Estimated by a model fitted to DFT

crystal	functional	remark	ideal work of separation (W_sep) [J m-2]
cubic CoGa(111) with a rutile RuO₂(100) overlayer	ML-r²SCAN+rVV10	-	2.78
triclinic Ca₂V₂O₇(001) with a fcc Pt(110) overlayer	ML-r²SCAN+rVV10	this method failed a lab check: work of separation	1.26
hexagonal Ta₂GaC(0001) with an orthorhombic Cr₃C₂(100) overlayer	ML-r²SCAN+rVV10	-	5.44
P-3m1 MgBe2N2(0001) on P2/c ScNbO4(010)	ML-r²SCAN+rVV10	-	0.89